{"compound": "SrNiPt2Ga4", "space_group": "R-3m", "method": "ML-r²SCAN", "estimated energy gap [eV]": 0.00}
{"compound": "NaNb10ZnBi14", "space_group": "P6/mmm", "method": "ML-r²SCAN", "estimated energy gap [eV]": 0.00}